Estimates, from a fitted model

The ML-estimated highest phonon frequency exhibited by As4Br2O5 is 720 cm⁻¹.